{"compound": "Al0.5625Ga0.4375As/GaSb0.5P0.5 on Si0.875Sn0.125(001)", "method": "ML-HSE06+SOC", "remark": "this method failed a lab check", "CBM of the second layer relative to the first layer [eV]": 0.10}